Source of all values: a machine-learned model estimating the named method's output, not calculations or measurements. Some random noise has been added.

What does ML-r²SCAN+rVV10 give for the relaxed work of separation (impurity left on the energetically preferred surface) of Pt(111)/rutile-type GeO2(101) with aluminum at 11.9 atoms per nm² between film and substrate (remark: this method failed a lab check: a work of adhesion's change between two substrates)? 3.9 J/m^2.
Density functional theory with ML-r2SCAN puts the solute segregation energy (energy with the dopant at its preferred interface site less that with it in the semiconductor) for an extra chlorine atom between lattice sites at the interface between Yb (fcc) and SiGe(110) (remark: an idealized interface) at -5.2 eV.
We consider Br at the O position neighboring a Cu interstitial in monoclinic gallium oxide, for which the ML-HSE06 E<sub>b</sub> (energy cost of separating the pair) for neutral pair from neutral constituents is -1.2 eV.
Checked the ML-HSE06 vacancy-dopant cluster binding energy (amount by which the neutral cluster lies below all its isolated neutral parts) for a dopant-vacancy complex of composition NB3V in diamond-cubic Ge (Fd-3m) and got about 2.0 eV.
ML-r2SCAN segregation energy (dopant energy at the best interface site minus that inside the semiconductor) for Zn0.7Zr0.3O1.3 on Si(001) with germanium substituting for Si at the interface (remark: an idealized interface; a learned potential made the glass): -0.2 eV.
Next is the interface between Cu(001) and Ta3N5(110) containing carbon at 0.59 monolayer coverage (remark: not checked against measurements), where ML-r2SCAN puts the relaxed work of separation (impurity left on the energetically preferred surface) at 0.50 J/m^2.
Question: For tellurium occupying one Si site sitting between the Rh2Sn film and the Si(111) surface (remark: an idealized interface), what is the bulk-to-interface segregation energy in ML-r2SCAN? Answer: about -1.7 eV.
System: one zirconium atom in an interstitial position at the interface between Tl and Ge(001) (remark: an idealized interface); functional: ML-r2SCAN; segregation energy per atom (most stable interface position minus a position inside the semiconductor): -1.39 eV.
